Approximate values from a learned model for materials that may not exist (not first-principles results)

| compound | space group | case | functional | remark | result |
|---|---|---|---|---|---|
| orthorhombic Ba<sub>2</sub>ZnSb<sub>2</sub>(011) deposited on cubic Ge(100) | - | - | ML-r2SCAN+rVV10 with HSE06 band edges | - | barrier height for holes going from Ba<sub>2</sub>ZnSb<sub>2</sub> to Ge -0.2 eV |
| RuGeO<sub>3</sub> | Pbcn, orthorhombic | - | ML-r2SCAN+U | without LO-TO splitting | highest Γ-point phonon frequency 789 cm^-1 |
| K<sub>2</sub>CuCrS<sub>4</sub> | Fddd, orthorhombic | (311) slab | ML-r2SCAN+rVV10 | - | surface formation energy 0.3 J m-2 |
| HfMn3Si2 | C2/m | - | ML-DFT (r2SCAN) | - | formation energy -0.4 eV/atom |
| interface between Tc<sub>3</sub>Ta and a-ZrO<sub>2</sub> | - | - | ML-DFT (r2SCAN) | a learned potential made the glass; this method failed a lab check | gate electrode EWF 4.1 eV |
| MgTe<sub>3</sub> | P-42<sub>1</sub>m, tetragonal | (100) slab | ML-DFT (r2SCAN) | - | ionisation energy 5.5 eV |
| Ca<sub>2</sub>Zr<sub>2</sub>Al<sub>4</sub>Se<sub>3</sub>O<sub>18</sub> | C2/c, monoclinic | - | ML-DFT (r2SCAN) | - | optical dielectric constant 3.5 |
| PtTe–monolayer MoSSe (Se side down) interface | - | - | ML-r2SCAN+rVV10 | - | unrelaxed W<sub>sep</sub> 0.3 J m-2 |